ML-r²SCAN+rVV10 with HSE06 band edges predicts that Ima2 Ca2Ga2O5(010) on Fdd2 Au2O3(100) has a barrier height for holes going from Ca$_{2}$Ga$_{2}$O$_{5}$ to Au$_{2}$O$_{3}$ of 0.1 eV.
ML-r²SCAN+rVV10 with HSE06 band edges gives hexagonal MoS$_{2}$ (0001) deposited on PrOCl (001) (remark: 4f levels left out) a barrier height for holes going from MoS$_{2}$ to PrOCl of 2.3 eV.
ML-r²SCAN+rVV10 with HSE06 band edges predicts that P-3m1 BaMg2As2(0001) on I-42d CuInS2(110) has a barrier height for holes going from BaMg$_{2}$As$_{2}$ to CuInS$_{2}$ of 0.1 eV.
ML-r²SCAN+rVV10 with HSE06 band edges gives I-42m Cu2ZnGeSe4(101) on F-43m SiC(110) a barrier height for holes going from Cu$_{2}$ZnGeSe$_{4}$ to SiC of 1.2 eV.
ML-r²SCAN+rVV10 with HSE06 band edges predicts that Ge$_{4}$As$_{2}$Te$_{7}$ (0001) deposited on Ag$_{2}$ZnSnS$_{4}$ (001) has a barrier height for holes going from Ge$_{4}$As$_{2}$Te$_{7}$ to Ag$_{2}$ZnSnS$_{4}$ of 0.6 eV.
ML-r²SCAN+rVV10 with HSE06 band edges predicts that Pbca PdSe2(001) on R3m MoS2(0001) has a barrier height for holes going from PdSe$_{2}$ to MoS$_{2}$ of 0.5 eV.
ML-r²SCAN+rVV10 with HSE06 band edges predicts that ZnGa$_{2}$O$_{4}$ (111) deposited on TeO$_{3}$ (12$\bar{3}$2) has a barrier height for holes going from ZnGa$_{2}$O$_{4}$ to TeO$_{3}$ of 1.1 eV.
ML-r²SCAN+rVV10 with HSE06 band edges gives In$_{2}$O$_{3}$ (100) deposited on MoSe$_{2}$ (0001) a barrier height for holes going from In$_{2}$O$_{3}$ to MoSe$_{2}$ of -1.8 eV.
ML-r²SCAN+rVV10 with HSE06 band edges predicts that K$_{2}$O (111) deposited on Si (100) has a barrier height for holes going from K$_{2}$O to Si of -0.4 eV.
ML-r²SCAN+rVV10 with HSE06 band edges predicts that CuGaO$_{2}$ (01$\bar{1}$2) deposited on ZnGa$_{2}$O$_{4}$ (100), coincidence cell 2 has a barrier height for holes going from CuGaO$_{2}$ to ZnGa$_{2}$O$_{4}$ of 2.8 eV.
ML-r²SCAN+rVV10 with HSE06 band edges gives F-43m GaAs(110) on Fm-3m K2SiF6(110) a barrier height for holes going from GaAs to K$_{2}$SiF$_{6}$ of 6.1 eV.
ML-r²SCAN+rVV10 with HSE06 band edges predicts that YPtSb (100) deposited on RuP$_{2}$ (010) has a barrier height for holes going from YPtSb to RuP$_{2}$ of 1.3 eV.